Output of a DFT surrogate for materials that may not exist (not calculations)

Task: estimate the ML-r2SCAN+rVV10 result for TiH6N2O3 (#60).
Answer: CBM effective mass 3.8 m₀